ML-r2SCAN+rVV10 predicts that a (10-11)-oriented rhombohedral ZnAl2GeSb4 surface (R3, No. 146) has a surface energy γ of 0.75 J/m^2.